A fitted model's guesses for known or invented materials:

ML-r²SCAN+rVV10 run on Bi6Sn2AsS3 (C2/m) finished: resistivity times mean free path along worst axis = 42.8 ×10⁻¹⁶ Ω m²
ML-DFT-r2SCAN run on Ba2CaAg (No. 63) finished: resistivity times mean free path along worst axis = 39.0 ×10⁻¹⁶ Ω m²
ML-DFT-r2SCAN run on La10GdMnAl4Ag2 (No. 63) finished: resistivity times mean free path along worst axis = 46.0 ×10⁻¹⁶ Ω m²
ML-DFT-r2SCAN run on La2Sc3NbZn4 (No. 115) finished: resistivity times mean free path along worst axis = 50 ×10⁻¹⁶ Ω m²
ML-DFT-r2SCAN run on Hf4Ta2V3N9 (P-4m2) finished: resistivity times mean free path along worst axis = 39.8 ×10⁻¹⁶ Ω m²
ML-DFT-r2SCAN run on FePd6Cu5 (No. 71) finished: resistivity times mean free path along worst axis = 17.8 ×10⁻¹⁶ Ω m²
ML-DFT-r2SCAN run on Mg3SrIn2 (No. 26) finished: resistivity times mean free path along worst axis = 31.8 ×10⁻¹⁶ Ω m²
ML-DFT-r2SCAN run on Hf2RuAg3 (No. 123) finished: resistivity times mean free path along worst axis = 32.7 ×10⁻¹⁶ Ω m²